# ML estimates for materials that may not exist (not first-principles results)

[ML-DFT-r2SCAN] cubic KYRuH6 (F-43m, no. 216), temperature: 300 K: lattice thermal conductivity = 12 W/(m K)
[ML-r2SCAN+rVV10] triclinic In7SnCAs7S32 (P1, no. 1), temperature: 300 K: lattice thermal conductivity = 0.8 W/(m K)
[ML-DFT-r2SCAN] tetragonal LuScO2S (P4mm, no. 99), temperature: 300 K: lattice thermal conductivity = 15 W/(m K)
[ML-r2SCAN+rVV10] orthorhombic K3SbS4 (potassium thioantimonate) (Pnma, no. 62), temperature: 300 K: lattice thermal conductivity = 0.5 W/(m K)
[ML-r2SCAN+rVV10] Sr4As2Te (Fd-3m), at 300 K: lattice thermal conductivity = 2.2 W/(m K)
[ML-DFT-r2SCAN] triclinic CaRuF6 (P-1, no. 2), temperature: 300 K: lattice thermal conductivity = 1.6 W/(m K)
[ML-r2SCAN+rVV10] orthorhombic CdBr2 (cadmium(II) bromide) (Pnma, no. 62), temperature: 300 K: lattice thermal conductivity = 1.0 W/(m K)
[ML-r2SCAN+U] triclinic FeHfF6 (P-1, no. 2), temperature: 300 K: lattice thermal conductivity = 1.7 W/(m K)